{"compound": "Mo2Se9", "space_group": "#2", "method": "ML-r2SCAN and r2SCAN+rVV10", "ion-clamped dielectric constant": 8.8}